Rough figures, taken from calculations and perturbed at random

| formula | space group | case | functional | remark | result |
|---|---|---|---|---|---|
| diamond cubic Si | Fd-3m | N on Si's site next to S on Si's site | approximate DFT-HSE06 | - | binding energy (positive if they attract) (N_Si(0) + S_Si(+1) → N_Si–S_Si(+1)) 2.45 eV |
| α-alumina | No. 167 | O-site Cl neighboring an O-site vacancy | approximate DFT-HSE06 | the host may rearrange around Cl_O–v_O(-2); a lower state of Cl_O–v_O(-2) may be missing; the host may rearrange around Cl_O(-1) | binding energy (positive if they attract) (Cl_O(-1) + v_O(-1) → Cl_O–v_O(-2)) 1.72 eV |
| 3C-silicon carbide | No. 216 | Ta hopping between interstitial positions, q = +1 | approximate DFT-r2SCAN | r2SCAN's barrier changed by -0.30 eV from the smaller supercell to the larger, so it may not be converged in the cell's size; In r2SCAN, at the lowest form, the triplet lies only +0.33 eV from the closed shell before it relaxes, and it has a path only in the smaller cell | migration barrier (in all three dimensions) 1.42 eV |
| monoclinic hafnium oxide | - | Hf-site Lu neighboring Hf-site Zr | approximate DFT-HSE06 | - | transition level above valence band (0/-1) 0.96 eV |